Estimates for ideal, clean interfaces

Within estimated r²SCAN+rVV10, Ti2AlN (0001) [P6_3/mmc] on a Ba3As2O8 (0001) [R-3m] substrate (remark: this method failed a lab check: work of separation) is found to have a work of separation of 0.55 J/m².
Pm-3m ScPt(110) on Fm-3m YB12(111) was studied in estimated r²SCAN+rVV10, where its work of separation equals 3.91 J/m².